Machine-learning estimates, not calculations

Q: What does surrogate r2SCAN+rVV10 give for L12 CuAu3(110)/hexagonal Ni3N(0001)?
A: The interface separation energy is 3.2 J/m².

Task: estimate the surrogate r2SCAN+rVV10 result for cubic Mg2Ge(110)/trigonal Tm2O2S(0001).
Answer: interface separation energy 1.2 J/m²

Task: estimate the surrogate r2SCAN+rVV10 result for cubic Si(100)/GaSe(0001) [P6_3/mmc].
Answer: interface separation energy 0.3 J/m²

Q: What does surrogate r2SCAN+rVV10 give for tetragonal Nb5Si3(101)/tetragonal W5Si3(101)?
A: The interface separation energy is 4.8 J/m².

Q: What does surrogate r2SCAN+rVV10 give for rhombohedral LaCuO2(01-12)/wurtz-stannite Cu2HgSiS4(010)?
A: The interface separation energy is 0.7 J/m².

Q: What does surrogate r2SCAN+rVV10 give for orthorhombic RbO(013)/cubic YN(100)?
A: The interface separation energy is 0.2 J/m².

Q: What does surrogate r2SCAN+rVV10 give for CaWO4(112) covered by Cu(001) (remark: this method failed a lab check: a work of adhesion's change between two substrates)?
A: The work of interfacial separation per unit area is 0.8 J/m².

Task: estimate the surrogate r2SCAN+rVV10 result for δ-NbN(100)/tetragonal V5Si3(100).
Answer: interface separation energy 3.3 J/m²

Q: What does surrogate r2SCAN+rVV10 give for cubic CoGa(111)/fcc Au(111)?
A: The interface separation energy is 2.9 J/m².

Task: estimate the surrogate r2SCAN+rVV10 result for orthorhombic HfTe5(021)/tetragonal Nb4O5(100).
Answer: interface separation energy 1.8 J/m²

Task: estimate the surrogate r2SCAN+rVV10 result for tetragonal Y2BiO2(001)/tetragonal Ba2ZrO4(001) (remark: this method failed a lab check: work of separation).
Answer: interface separation energy 0.5 J/m²

Q: What does surrogate r2SCAN+rVV10 give for tetragonal MgH2(100)/orthorhombic Zn2SnO4(010) [spinel (110)]?
A: The interface separation energy is 2.7 J/m².

Task: estimate the surrogate r2SCAN+rVV10 result for cubic NbC(100)/fcc Ag(111).
Answer: interface separation energy 1.7 J/m²

Q: What does surrogate r2SCAN+rVV10 give for orthorhombic PtSi(101)/1T-PdTe2(0001)?
A: The interface separation energy is 1.4 J/m².

Q: What does surrogate r2SCAN+rVV10 give for Pm-3m SrMg(110) on P6/mmm YSi2(11-20)?
A: The interface separation energy is 1.4 J/m².

Q: What does surrogate r2SCAN+rVV10 give for perovskite Ti3AlC(100)/tetragonal Ba4As2O(001) (remark: this method failed a lab check: work of separation)?
A: The interface separation energy is 1.2 J/m².

Q: What does surrogate r2SCAN+rVV10 give for orthorhombic Zn2SnO4(001) [spinel (100)]/cubic PbS(100)?
A: The interface separation energy is 1.2 J/m².

Task: estimate the surrogate r2SCAN+rVV10 result for hexagonal BN(0001)/rhombohedral RbTmO2(0001).
Answer: interface separation energy 0.2 J/m²

Q: What does surrogate r2SCAN+rVV10 give for trigonal Ni2In3(01-11)/CsCl-type TlCl(110) (remark: this method failed a lab check: work of separation)?
A: The interface separation energy is 0.6 J/m².

Task: estimate the surrogate r2SCAN+rVV10 result for P63mc ZnO(0001)B on R-3m YOF(0001).
Answer: interface separation energy 1 J/m²

Task: estimate the surrogate r2SCAN+rVV10 result for monoclinic MoO2(100)/rocksaline MgMoN2(0001) (remark: this method failed a lab check: work of separation).
Answer: interface separation energy 2.6 J/m²

Task: estimate the surrogate r2SCAN+rVV10 result for fcc Cu(100)/half-Heusler YPtSb(100) (remark: this method failed a lab check: work of separation).
Answer: interface separation energy 2.1 J/m²

Q: What does surrogate r2SCAN+rVV10 give for cubic MgPd(110)/cubic LaPt2(100)?
A: The interface separation energy is 2.4 J/m².

Task: estimate the surrogate r2SCAN+rVV10 result for cubic ZrRu(110)/WC-type ZrTe(10-10).
Answer: interface separation energy 1.8 J/m²